Compound  Space group  Functional  Result
Bi2CuGeO6  R3  ML-DFT-HSE06  predicted direct gap Eg^dir 3.1 eV
LaPd2GaAg  P4/nmm, #129  ML-DFT-r2SCAN  vF,rms 5.4 ×10⁵ m/s